Estimates for ideal, clean interfaces

We ran surrogate r²SCAN+rVV10 on the TaN(10$\bar{1}$1) [P$\bar{6}$m2]/NaErS$_{2}$(10$\bar{1}$1) [R$\bar{3}$m] interface (remark: this method failed a lab check: work of separation) and found that its W$_{sep}$ is 1.84 J m-2. We ran surrogate r²SCAN+rVV10 on P-6m2 NbN(10-12) on Pnma PdGe(011) and found that its W$_{sep}$ is 3.46 J m-2. We ran surrogate r²SCAN+rVV10 on Fm-3m TaC(100) on Cmcm CaTi2O4(001) and found that its W$_{sep}$ is 1.72 J m-2. We ran surrogate r²SCAN+rVV10 on the NiS(02$\bar{2}$1) [R3m]/V$_{3}$B$_{2}$(100) [P4/mbm] interface and found that its W$_{sep}$ is 4.24 J m-2.